Estimates, from a fitted model

# ML-estimated forbidden gap [eV]; ML-estimated highest phonon frequency [cm⁻¹]; ML-estimated formation enthalpy per atom [eV/atom]; ML-estimated static dielectric constant; ML-estimated average atomic volume [Å³ per atom]
LiNbS2O7, 3.68 1141 -1.95 12.9 13.13
CeFeS1.2W1.8O12, 2.41 1212 -2.23 11.7 13.48
Rb4Ag9(TaS3)4, 2.34 406 -0.78 7.9 26.1
Y0.85Mn0.15AsSe2O8, 3.90 922 -1.70 10.1 13.98
Si0.94Ge0.06O2, 8.08 1186 -3.07 4.67 12.84
CaScAgS3, 2.33 336 -1.73 17.0 20.3
GdV1.2Nb0.8BiO8, 2.79 890 -2.64 25.6 13.73
Rb1.94K0.06H6Pt, 4.37 2125 -0.37 5.9 16.79
NaTaSe2S7, 1.70 480 -0.59 9.0 23.6
CaIn1.88V0.12O4, 3.52 634 -2.37 15.4 12.44
InP0.85As0.15 (F-43m, No. 216), 1.21 326 -0.35 12.9 25.7
CsIn3Se5, 2.16 247 -0.85 10.5 31.9
Sc0.98Eu0.02PO4, 7.03 1110 -3.29 10.1 10.72
Hg7.49Cd0.01As4Cl6, 1.76 285 -0.48 18.6 25.7
H2CoB0.06C1.94N4, 3.44 3536 0.05 5.6 10.79
La0.9Ti1.1O2.28N0.66, 1.68 766 -3.12 74 12.42
LiCdSb, 0.62 231 -0.44 18.9 24.1
HgBiS2Cl, 1.94 336 -0.53 39.9 24.5
Mn3Sn2CuO9, 1.83 695 -1.81 15.8 11.19
BiZnPO, 0.75 576 -0.76 24.5 19.17
Sr2CaSb2, 1.47 169 -1.15 14.5 36.3
La3AlFeS7, 1.69 449 -1.98 16.1 22.4
BaIr2H6Se8, 1.50 1592 -0.45 9.9 19.04
Na2Ga2SiS6, 3.64 551 -1.11 8.2 22.7
Cs4HgSe3.88Mo0.12HO0.5, 1.82 1042 -1.01 8.6 35.3
ClInTe, 2.37 264 -0.80 11.2 31.7
CdHfS3, 2.17 350 -1.36 25.2 22.0
AlS4Cl4, 3.01 607 -0.80 4.55 27.1
FeCr1.96Yb0.04S4, 0.98 382 -0.74 21.7 17.92
SrAg2O2, 2.78 472 -1.33 14.1 16.56
EuTe4Y2 (Pnma, No. 62), 1.18 177 -1.71 15.6 33.2
Fe2Ag2GeSe6 (Cc, No. 9), 0.88 287 -0.31 12.8 23.0